## strontium gallium silicide Sr₄Ga₃Si₅ (P-6m2)
ML-r²SCAN results
incompressibility: 58 GPa

## I41/amd HfSiO4(100) on R-3m NaInSe2(11-20)
ML-r2SCAN+rVV10 with HSE06 band edges results
ΔEv (HfSiO₄ relative to NaInSe₂): -2.81 eV

## PtCoO₂ (01-12) deposited on Li₂S (111)
ML-r2SCAN+rVV10 with HSE06 band edges results
remark: this method failed a lab check
electron injection barrier: 2.85 eV

## europium hafnium oxide Eu₂HfO₄ (P2₁/c)
ML-HSE results
predicted energy gap: 1.78 eV

## mercuric iodate (Hg(IO₃)₂) (P2₁/c), (011)-oriented surface, from the bulk band edges
ML-HSE results
ionization potential (IP): 7.87 eV

## silicon tantalum yttrium oxide glass (Ta/(Si+Ta+Y) = 0.27, Y/(Si+Ta+Y) = 0.04)
an ML model of a learned potential results
specific mass: 3.61 g/cm3

## intermetallic MgRu₂Zr₂ (I4/mmm), Zr and Ru on each other's sites, charge: 0
ML-r²SCAN results
total energy change on exchanging the positions of two nearby atoms: 2.79 eV

## rubidium selenide (Rb₂Se) (Pnma), (011)-oriented surface
ML-r2SCAN+rVV10 results
surface energy γ: 0.31 J/m²